Surrogate-model predictions

Ir₄Si₅ (001)/SrMg₂Bi₂ (101̄1) interface; ML-estimated r²SCAN+rVV10 (remark: this method failed a lab check: work of separation); work of separation 1.3 J/m²
film of TiAl (101) on MoB (112) (α-MoB type); ML-estimated r²SCAN+rVV10 (remark: this method has passed no lab check, and failed one on pairs that react); work of separation 4.2 J/m²
Fm-3m Pt(111) on P213 PtAl(110); ML-estimated r²SCAN+rVV10; work of separation 3.9 J/m²
V₃B₄ (001)/TaAs (103) interface; ML-estimated r²SCAN+rVV10; work of separation 3.5 J/m²
NiSb (101̄1)/Al (110) interface; ML-estimated r²SCAN+rVV10; work of separation 2.6 J/m²
LuIr₂ (110)/TiIr₃ (110) interface; ML-estimated r²SCAN+rVV10; work of separation 5.6 J/m²
HfN (100)/AgInO₂ (112̄0) interface; ML-estimated r²SCAN+rVV10 (remark: this method failed a lab check: work of separation); work of separation 2.7 J/m²
ZrGe₂ (010)/NbGa₃ (112) interface; ML-estimated r²SCAN+rVV10; work of separation 3.2 J/m²